Surrogate-model predictions

crystal  theory  work per unit area to separate the interface into two free surfaces [J/m2]
Pnma NiSi (001) on Cmcm VB (111)  ML-predicted r2SCAN+rVV10  3.92